Estimated by a model fitted to DFT

diamond-cubic Ge [Fd-3m], fluorine in an interstitial position neighboring cobalt in an interstitial position (F<sub>i</sub>–Co<sub>i</sub>) | ML-predicted DFT-HSE06 | E<sub>b</sub> for neutral defects (energy cost of separating the pair) 1.26 eV
α-Al<sub>2</sub>O<sub>3</sub>, silicon substitutional on aluminum neighboring an arsenic substitutional on aluminum (Si<sub>Al</sub>–As<sub>Al</sub>) | estimated DFT-HSE06 | E<sub>b</sub> for (As<sub>Al</sub>-Si<sub>Al</sub>)<sup>+3</sup> formed from As<sub>Al</sub><sup>+2</sup> + Si<sub>Al</sub><sup>+1</sup> (energy cost of separating the pair) -0.8 eV
HfSiO4 [I41/amd], S on O's site next to Y on Hf's site | ML-predicted DFT-HSE06 | E<sub>b</sub> for n-type limit, E<sub>F</sub> = E<sub>c</sub> (energy cost of separating the pair) -0.45 eV
monoclinic HfO2 [P21/c], Ti on Hf's site next to interstitial H | ML-predicted DFT-HSE06 | E<sub>b</sub> for (Ti<sub>Hf</sub>-H<sub>i</sub>)<sup>+1</sup> formed from Ti<sub>Hf</sub><sup>0</sup> + H<sub>i</sub><sup>+1</sup> (energy cost of separating the pair) 0.2 eV
wurtzite AlN [P6<sub>3</sub>mc], phosphorus substitutional on aluminum neighboring a carbon substitutional on nitrogen (P<sub>Al</sub>–C<sub>N</sub>) | ML-estimated DFT-HSE06 | E<sub>b</sub> for (C<sub>N</sub>-P<sub>Al</sub>)<sup>+2</sup> formed from C<sub>N</sub><sup>0</sup> + P<sub>Al</sub><sup>+2</sup> (energy cost of separating the pair) 0.82 eV
β-SiC, scandium substitutional on silicon neighboring a phosphorus substitutional on silicon (Sc<sub>Si</sub>–P<sub>Si</sub>) | surrogate DFT-HSE06 | E<sub>b</sub> for neutral defects (energy cost of separating the pair) 2.36 eV
cubic Y<sub>2</sub>O<sub>3</sub>, iron in an interstitial position neighboring a silicon substitutional on yttrium (Fe<sub>i</sub>–Si<sub>Y</sub>) | ML-predicted DFT-HSE06 | E<sub>b</sub> for (Si<sub>Y</sub>-Fe<sub>i</sub>)<sup>+4</sup> formed from Si<sub>Y</sub><sup>+1</sup> + Fe<sub>i</sub><sup>+3</sup> (energy cost of separating the pair) 0.4 eV
wurtzite GaN [P63mc], Mn on Ga's site next to interstitial Cr | surrogate DFT-HSE06 | E<sub>b</sub> for (Mn<sub>Ga</sub>-Cr<sub>i</sub>)<sup>+1</sup> formed from Mn<sub>Ga</sub><sup>-1</sup> + Cr<sub>i</sub><sup>+2</sup> (energy cost of separating the pair) 1.91 eV
hexagonal La<sub>2</sub>O<sub>3</sub> [P-3m1], zirconium substitutional on lanthanum neighboring a sulfur substitutional on oxygen (Zr<sub>La</sub>–S<sub>O</sub>) | ML-predicted DFT-HSE06 | E<sub>b</sub> for (S<sub>O</sub>-Zr<sub>La</sub>)<sup>+7</sup> formed from S<sub>O</sub><sup>+6</sup> + Zr<sub>La</sub><sup>+1</sup> (energy cost of separating the pair) 0.37 eV
monoclinic ZrO2 [P21/c], Li on Zr's site next to Ti on Zr's site | estimated DFT-HSE06 | E<sub>b</sub> for (Li<sub>Zr</sub>-Ti<sub>Zr</sub>)<sup>+1</sup> formed from Li<sub>Zr</sub><sup>+1</sup> + Ti<sub>Zr</sub><sup>0</sup> (energy cost of separating the pair) 0.31 eV
ordered Hf<sub>0.5</sub>Zr<sub>0.5</sub>O<sub>2</sub> [Pc], iron in an interstitial position neighboring a tantalum substitutional on zirconium (Fe<sub>i</sub>–Ta<sub>Zr</sub>), alloy in an ordered configuration | ML-estimated DFT-HSE06 | E<sub>b</sub> for neutral defects (energy cost of separating the pair) 0.37 eV
α-quartz GeO<sub>2</sub>, molybdenum substitutional on germanium neighboring a lithium substitutional on germanium (Mo<sub>Ge</sub>–Li<sub>Ge</sub>) | ML-estimated DFT-HSE06 | E<sub>b</sub> for E<sub>F</sub> = E<sub>v</sub> + E<sub>g</sub>/2 (energy cost of separating the pair) 3.19 eV
rhombohedral LaAlO<sub>3</sub> [R-3c], fluorine in an interstitial position neighboring a strontium substitutional on lanthanum (F<sub>i</sub>–Sr<sub>La</sub>) | surrogate DFT-HSE06 | E<sub>b</sub> for (Sr<sub>La</sub>-F<sub>i</sub>)<sup>-2</sup> formed from Sr<sub>La</sub><sup>-1</sup> + F<sub>i</sub><sup>-1</sup> (energy cost of separating the pair) 0.06 eV
zincite (ZnO), phosphorus substitutional on zinc neighboring a silver substitutional on zinc (P<sub>Zn</sub>–Ag<sub>Zn</sub>) | ML-DFT-HSE06 | E<sub>b</sub> for neutral defects (energy cost of separating the pair) 2.27 eV
2H-WS2 [P63/mmc], Ca on W's site next to a vacancy of W | ML-DFT-HSE06 | E<sub>b</sub> for (Ca<sub>W</sub>-V<sub>W</sub>)<sup>-1</sup> formed from Ca<sub>W</sub><sup>-1</sup> + V<sub>W</sub><sup>0</sup> (energy cost of separating the pair) 2.17 eV
α-quartz SiO<sub>2</sub>, lithium in an interstitial position neighboring an arsenic substitutional on silicon (Li<sub>i</sub>–As<sub>Si</sub>) | surrogate DFT-HSE06 | E<sub>b</sub> for p-type limit, E<sub>F</sub> = E<sub>v</sub> (energy cost of separating the pair) -1.31 eV
B1 MgO, oxygen vacancy neighboring a tin substitutional on magnesium (V<sub>O</sub>–Sn<sub>Mg</sub>) | ML-estimated DFT-HSE06 | E<sub>b</sub> for p-type limit, E<sub>F</sub> = E<sub>v</sub> (energy cost of separating the pair) -1.95 eV
diamond cubic Si [Fd-3m], carbon in an interstitial position neighboring a monovacancy (C<sub>i</sub>–V<sub>Si</sub>) | surrogate DFT-HSE06 | E<sub>b</sub> for neutral defects (energy cost of separating the pair) 3.23 eV
diamond (C), substitutional germanium neighboring substitutional chlorine (Ge<sub>C</sub>–Cl<sub>C</sub>) | surrogate DFT-HSE06 | E<sub>b</sub> for (Cl<sub>C</sub>-Ge<sub>C</sub>)<sup>+2</sup> formed from Cl<sub>C</sub><sup>+2</sup> + Ge<sub>C</sub><sup>0</sup> (energy cost of separating the pair) 0.16 eV
cubic Sc<sub>2</sub>O<sub>3</sub> [Ia-3], manganese in an interstitial position neighboring a hafnium substitutional on scandium (Mn<sub>i</sub>–Hf<sub>Sc</sub>) | surrogate DFT-HSE06 | E<sub>b</sub> for (Hf<sub>Sc</sub>-Mn<sub>i</sub>)<sup>+2</sup> formed from Hf<sub>Sc</sub><sup>+1</sup> + Mn<sub>i</sub><sup>+1</sup> (energy cost of separating the pair) -0.11 eV
zinc-blende Si<sub>0.5</sub>Ge<sub>0.5</sub>, silicon self-interstitial neighboring potassium in an interstitial position (Si<sub>i</sub>–K<sub>i</sub>), alloy in an ordered configuration | estimated DFT-HSE06 | E<sub>b</sub> for (K<sub>i</sub>-Si<sub>i</sub>)<sup>+1</sup> formed from K<sub>i</sub><sup>+1</sup> + Si<sub>i</sub><sup>0</sup> (energy cost of separating the pair) 0.45 eV
fluorite CaF<sub>2</sub>, scandium substitutional on calcium neighboring an aluminum substitutional on calcium (Sc<sub>Ca</sub>–Al<sub>Ca</sub>) | estimated DFT-HSE06 | E<sub>b</sub> for (Al<sub>Ca</sub>-Sc<sub>Ca</sub>)<sup>-1</sup> formed from Al<sub>Ca</sub><sup>-1</sup> + Sc<sub>Ca</sub><sup>0</sup> (energy cost of separating the pair) 0.59 eV
zinc-blende CdTe [F-43m], F on Te's site next to P on Te's site | estimated DFT-HSE06 | E<sub>b</sub> for p-type limit, E<sub>F</sub> = E<sub>v</sub> (energy cost of separating the pair) 0.2 eV
anatase TiO<sub>2</sub>, zirconium substitutional on titanium neighboring a copper substitutional on titanium (Zr<sub>Ti</sub>–Cu<sub>Ti</sub>) | estimated DFT-HSE06 | E<sub>b</sub> for (Cu<sub>Ti</sub>-Zr<sub>Ti</sub>)<sup>0</sup> formed from Cu<sub>Ti</sub><sup>0</sup> + Zr<sub>Ti</sub><sup>0</sup> (energy cost of separating the pair) 0.1 eV
monoclinic Ga<sub>2</sub>O<sub>3</sub>, titanium substitutional on gallium neighboring a titanium substitutional on gallium (Ti<sub>Ga</sub>–Ti<sub>Ga</sub>) | ML-estimated DFT-HSE06 | E<sub>b</sub> for Fermi level at the host's own trapped hole's level (energy cost of separating the pair) -0.31 eV
beta-Si<sub>3</sub>N<sub>4</sub>, tin substitutional on silicon neighboring a silicon antisite on the nitrogen site (Sn<sub>Si</sub>–Si<sub>N</sub>) | surrogate DFT-HSE06 | E<sub>b</sub> for neutral defects (energy cost of separating the pair) 1.7 eV
zinc-blende AlAs [F-43m], iron in an interstitial position neighboring a magnesium substitutional on aluminum (Fe<sub>i</sub>–Mg<sub>Al</sub>) | ML-predicted DFT-HSE06 | E<sub>b</sub> for (Mg<sub>Al</sub>-Fe<sub>i</sub>)<sup>0</sup> formed from Mg<sub>Al</sub><sup>-1</sup> + Fe<sub>i</sub><sup>+1</sup> (energy cost of separating the pair) 0.61 eV
Cu<sub>2</sub>O [Pn-3m], beryllium in an interstitial position neighboring an aluminum substitutional on copper (Be<sub>i</sub>–Al<sub>Cu</sub>) | surrogate DFT-HSE06 | E<sub>b</sub> for neutral defects (energy cost of separating the pair) -1.46 eV
zinc-blende GaP [F-43m], phosphorus vacancy neighboring a tungsten substitutional on gallium (V<sub>P</sub>–W<sub>Ga</sub>) | estimated DFT-HSE06 | E<sub>b</sub> for neutral defects (energy cost of separating the pair) 2.13 eV
cubic BN, chlorine substitutional on nitrogen neighboring a carbon substitutional on boron (Cl<sub>N</sub>–C<sub>B</sub>) | ML-DFT-HSE06 | E<sub>b</sub> for (C<sub>B</sub>-Cl<sub>N</sub>)<sup>+3</sup> formed from C<sub>B</sub><sup>+1</sup> + Cl<sub>N</sub><sup>+2</sup> (energy cost of separating the pair) -1.73 eV
bixbyite In2O3 [Ia-3], La on In's site next to Si on O's site | estimated DFT-HSE06 | E<sub>b</sub> for neutral defects (energy cost of separating the pair) 0.07 eV
zinc-blende InP [F-43m], Cd on In's site next to Zr on In's site | estimated DFT-HSE06 | E<sub>b</sub> for neutral defects (energy cost of separating the pair) 1.67 eV